Properties predicted by machine learning for possibly hypothetical materials.

We ran ML-r2SCAN shifted to the HSE06 gap on BaSrIn4Mg2O10 [Pmc21] and found that its direct optical absorption onset E_onset at 1 μm⁻¹ is 3.60 eV.

We ran ML-r2SCAN+U on ZnCoSi₂O₆ [#15] and found that its Debye characteristic temperature from the first moment of the phonon spectrum is 894 K.

When the Hf-Al-Mo-Au compound HfAl₃Mo₃Au₃ [#63] is calculated with ML-r2SCAN, the imaginary part of the dielectric constant due to interband transitions at 5 eV is 10.0.

When the Rh-Au-In compound RhAuIn₂ [#123] is calculated with ML-r2SCAN, the Young's modulus (Y) is 57 GPa.